Estimated by a model fitted to DFT

With ML-HSE06, we obtain for a pair made of a substitutional Ti impurity at the Ge site and a substitutional Mn impurity at the Ge site in rutile GeO2 (P42/mnm) a binding energy E_b (positive means attraction) for (Mn_Ge-Ti_Ge)^•• formed from Mn_Ge^•• + Ti_Ge^× of 0.13 eV.

Calculations on a pair made of a C interstitial and a substitutional Ga impurity at the In site in bixbyite In2O3 (Ia-3) with ML-HSE06 yield a binding energy E_b (positive means attraction) for (Ga_In-C_i)^• formed from Ga_In^× + C_i^• of 0.71 eV.

Calculations on a pair made of a substitutional Nb impurity at the Ca site and a substitutional Ag impurity at the Ca site in CaF2 (Fm-3m) with surrogate HSE06 yield a binding energy E_b (positive means attraction) for (Ag_Ca-Nb_Ca)^••• formed from Ag_Ca^× + Nb_Ca^••• of 0.33 eV.

With ML-HSE06, we obtain for a pair made of a substitutional Na impurity at the Al site and a substitutional La impurity at the Al site in alpha-Al2O3 a binding energy E_b (positive means attraction) for (La_Al-Na_Al)^•• formed from La_Al^• + Na_Al^• of 0.76 eV.

Calculations on Na on Zn's site next to interstitial Cl in wurtzite ZnO (P63mc) with surrogate HSE06 yield a binding energy E_b (positive means attraction) for (Na_Zn-Cl_i)^× formed from Na_Zn′ + Cl_i^• of 0.92 eV.

Calculations on Zn on Zr's site next to a vacancy of Zr in monoclinic ZrO2 (P21/c) with estimated HSE06 yield a binding energy E_b (positive means attraction) for neutral pair from neutral constituents of 1.23 eV.

With ML-HSE06, we obtain for a pair made of a substitutional Zn impurity at the Si site and a substitutional Al impurity at the Si site in β-Si3N4 (P63/m) a binding energy E_b (positive means attraction) for (Al_Si-Zn_Si)′′ formed from Al_Si′ + Zn_Si′ of -0.32 eV.

Calculations on Li on La's site next to interstitial Na in hexagonal La2O3 (P-3m1) with estimated HSE06 yield a binding energy E_b (positive means attraction) for (Li_La-Na_i)^• formed from Li_La^× + Na_i^• of 0.82 eV.

Calculations on a pair made of a substitutional Sc impurity at the Si site and a substitutional N impurity at the O site in α-quartz SiO2 (P3221) with ML-predicted HSE06 yield a binding energy E_b (positive means attraction) for (N_O-Sc_Si)′′ formed from N_O′ + Sc_Si′ of -1.61 eV.

Calculations on a pair made of a vanadium interstitial and a Be interstitial in AlN with surrogate HSE06 yield a binding energy E_b (positive means attraction) for neutral pair from neutral constituents of 1.05 eV.

Calculations on a pair made of a N interstitial and a N interstitial in monoclinic HfO2 with ML-estimated HSE06 yield a binding energy E_b (positive means attraction) for neutral pair from neutral constituents of 1.87 eV.

Calculations on B on Mg's site next to interstitial F in MgO (Fm-3m) with surrogate HSE06 yield a binding energy E_b (positive means attraction) for neutral pair from neutral constituents of 6.21 eV.

With estimated HSE06, we obtain for a pair made of a substitutional F impurity at the Se site and a substitutional C impurity at the W site in 2H-WSe2 a binding energy E_b (positive means attraction) for (C_W-F_Se)^× formed from C_W′ + F_Se^• of 1.17 eV.

Calculations on a pair made of a K interstitial and a substitutional Ca impurity at the Y site in cubic Y2O3 (Ia-3) with ML-estimated HSE06 yield a binding energy E_b (positive means attraction) for (Ca_Y-K_i)^× formed from Ca_Y′ + K_i^• of 0.51 eV.

Calculations on As on Si's site next to Au on Ge's site in zinc-blende SiGe (F-43m) (an ordered alloy) with surrogate HSE06 yield a binding energy E_b (positive means attraction) for (As_Si-Au_Ge)′ formed from As_Si^• + Au_Ge′′ of 1.11 eV.

Calculations on a pair made of interstitial Mo and a substitutional W impurity at the Mo site in 2H-MoS2 with ML-estimated HSE06 yield a binding energy E_b (positive means attraction) for Fermi energy at the conduction band edge of 0.2 eV.